compound, space group, theory, AU
As3S4Y8, #12, ML-r²SCAN, 0.52
AlPd12Zr3, #123, ML-r²SCAN, 0.29
Cu2H33Ir4C29O12, #70, ML-r²SCAN+rVV10, 5.3
NiZn8, #139, ML-r²SCAN, 3.4
Ir2Zr3, #139, ML-r²SCAN, 0.77
Cl3CsTc, #221, ML-r²SCAN+rVV10, 0.40
CaGe2MnS4Se2, #15, ML-r²SCAN, 1.14
RhS8Ta4, #194, ML-r²SCAN, 0.32
CaF6Pt, #148, ML-r²SCAN, 7.9
Cu2Ga3Th, #191, ML-r²SCAN, 0.128
CuMgScZn, #216, ML-r²SCAN, 0.98
ordered In0.5Ga0.5Pb, #122, ML-r²SCAN+rVV10, 1.56
BCoFe3P2Rh2, #99, ML-r²SCAN, 0.208
Ge4Mg12Pd3Pt5Ti6, #12, ML-r²SCAN, 0.43
Sb3Ag4Sn, R-3m, ML-r²SCAN, 3.9
AgO7Sr3, #63, ML-r²SCAN, 0.53